Surrogate-model predictions

Q: What does ML-predicted r2SCAN+rVV10 give for the ZnTe(110)/BAs(110) interface?
A: The separation work is 0.7 J/m2.

Q: What does ML-predicted r2SCAN+rVV10 give for the Hf₃AlN(001)/Pd₂Ge(112̄1) interface?
A: The separation work is 3.45 J/m2.

Q: What does ML-predicted r2SCAN+rVV10 give for Pm-3m Sr3BiN(110) on R-3c LaAlO3(11-20)?
A: The separation work is 1.07 J/m2.

Task: estimate the ML-predicted r2SCAN+rVV10 result for the Li(110)/Tc(0001) interface.
Answer: separation work 2.3 J/m2